Output of a DFT surrogate for materials that may not exist (not calculations).

Formula & Symmetry & System & Theory & Effective mass of electrons [m0] \\
\hline
monoclinic C13H16N4O2 & P2_1, #4 & - & ML-r2SCAN+rVV10 & 7.5 \\
K2Cu4S3 & C2/m & carriers: electrons & ML-HSE06 with spin-orbit coupling where it matters, over all directions & 0.40 \\
orthorhombic Sr5GeP2 & Pna2_1, #33 & - & ML-r2SCAN meta-GGA & 0.43 \\
orthorhombic ordered Mg0.5Cd0.5N2F2 & Aea2, #41 & - & ML-r2SCAN+rVV10 & 1.47 \\
trigonal SrYAsO6 & P312, #149 & - & ML-r2SCAN+U & 0.87 \\
monoclinic UHg3Te2Br6 & C2, #5 & - & ML-r2SCAN+U+rVV10 & 15.3 \\
TiPd2PbC2O9 & P-6m2 & - & ML-r2SCAN+U & 1.74 \\
tetragonal RbTlS2 & I4/mcm, #140 & - & ML-r2SCAN+rVV10 & 0.38 \\
LiMgVO4 & I-4 & - & ML-r2SCAN+U & 5.0 \\
C9H9Cl3 & P-1 & - & ML-r2SCAN+rVV10 & 3.0 \\
monoclinic MnCr2F10 & C2, #5 & - & ML-r2SCAN+U & 8.3 \\
RaMg2OsH8 & P42/mmc & - & ML-r2SCAN meta-GGA & 0.63 \\
monoclinic MgH2Te2O8 & P2_1/c, #14 & - & ML-r2SCAN meta-GGA & 0.51 \\
benitoite-type KCaP3O9 & - & - & ML-r2SCAN meta-GGA & 0.57 \\
Rb2RaBaI6 & P21/c & - & ML-r2SCAN+rVV10 & 0.49 \\
trigonal FrRbAgHg2Br7 & P-31m, #162 & - & ML-r2SCAN+rVV10 & 0.34 \\
KSnBrF2 & P21/m & - & ML-r2SCAN+rVV10 & 0.80 \\
orthorhombic zinc metatitanate (ZnTiO3) & Cmc2_1, #36 & - & ML-r2SCAN meta-GGA & 2.48 \\
triclinic Sr2ScUO6 & P-1, #2 & - & ML-r2SCAN+U & 1.86 \\
triclinic Yb2Cu(MoO4)2(SeO3)2 & P-1, #2 & - & ML-r2SCAN meta-GGA & 37 \\
orthorhombic Sr4GdTa2InO12 & Cmmm, #65 & - & ML-r2SCAN meta-GGA & 1.08 \\
monoclinic K2GeTeS2 & C2/m, #12 & - & ML-r2SCAN+rVV10 & 0.84 \\
monoclinic KLiMnCl4 & P2_1/m, #11 & - & ML-r2SCAN+U+rVV10 & 3.0 \\
Sn2TaVO6 & P21/c & - & ML-r2SCAN+U & 3.2 \\